Surrogate-model predictions

Crystal & Theory & Remark & Work of separation [J/m²] \\
\hline
tetragonal LuVO4(100) covered by β′-TaRu(101) & surrogate r²SCAN+rVV10 & this method failed a lab check: work of separation & 1.82 \\